{"formula": "tetragonal La2ScGaO6 (110) surface", "sg": "I4/m", "xc": "ML-DFT (r2SCAN)", "surface formation energy [J m-2]": 1.40}
{"formula": "TaNb12Ga3", "sg": "Pmmm", "case": "(010) surface", "xc": "ML-DFT (r2SCAN)", "surface formation energy [J m-2]": 2.32}